All results below come from a machine-learned surrogate that estimates what the named method would give; none is a calculation or measurement. Some random noise has been added.

Q: What is the ML-estimated HSE06 binding energy of the complex (neutral pair from neutral constituents, energy cost of separating the pair) for F on Ge's site next to Se on Ge's site in zinc-blende SiGe (F-43m, an ordered alloy)? A: 1.6 eV.
When a film of Cr(110) on KCl(110) with 2.7e14 B atoms per square centimetre at the interface (remark: not checked against measurements) is treated with ML-estimated r2SCAN, the relaxed work of separation is about 0.1 J/m2.
The ML-estimated r2SCAN value of the segregation energy (minimum dopant energy over interface sites minus its energy within the semiconductor) for B at an interstitial site in the interfacial region of BeAu/Si(111) (remark: an idealized interface) is -2.3 eV.
System: an interstitial N atom at the buried interface of ScB2-covered Ge(100) (remark: an idealized interface); functional: ML-estimated r2SCAN; best-site segregation energy: -4.2 eV.
Using ML-estimated HSE06, we find that the association energy (energy cost of separating the pair) for neutral pair from neutral constituents for the Co<sub>i</sub>-Cl<sub>i</sub> complex in α-quartz germanium(IV) oxide (P3<sub>1</sub>21, #152) is 4.5 eV.
Entry for a defect pair of a Ni interstitial and a vanadium interstitial in cuprite Cu₂O: ML-estimated HSE06 pairing energy (energy cost of separating the pair) for neutral pair from neutral constituents = 1.0 eV.
Within ML-estimated HSE06, the association energy (energy cost of separating the pair) for neutral defects for a lithium atom occupying a silicon lattice site paired with a lanthanum atom occupying a silicon lattice site in zinc blende Si$_{0.5}$Ge$_{0.5}$ (F$\bar{4}$3m, No. 216, an ordered alloy) comes to about 1.5 eV.
The ML-estimated r2SCAN functional places the dopant segregation energy for a single Sc interstitial at the interface of Si(111) with an overlayer of Hf5Ge3 (remark: an idealized interface) at -2.9 eV.
The ML-estimated HSE06 number for the E<sub>b</sub> (neutral pair from neutral constituents, positive = bound) of the V<sub>N</sub>–Zr<sub>B</sub> complex in boron nitride (BN) (F-43m, #216) is 4.16 eV.
For a system consisting of interstitial Hf next to interstitial Pt in wurtzite AlN (P63mc), the ML-estimated HSE06 E_bind for neutral pair from neutral constituents (positive if bound) is about 2.48 eV.
